Machine-learning estimates for possibly hypothetical materials:

When magnesium zinc nickel oxide (Mg3Zn2Ni7O12) in C2/m is calculated with ML-HSE06, the predicted band gap is 4.32 eV.
When intermetallic Sc4YCu5 in P4/mmm is calculated with ML-r2SCAN, the energy of formation is -0.25 eV/atom.
When NiAl(110) on LaInO3(100) (orthorhombic perovskite structure) is calculated with ML-r2SCAN+rVV10 with HSE06 band edges, the electron barrier is 1.23 eV.
We ran ML-HSE06 on amorphous gallium-germanium-silicon (13 at.% Ga, 44 at.% Ge and 43 at.% Si) (remark: a learned potential made the glass) and found that its predicted gap without tail states is 1.87 eV.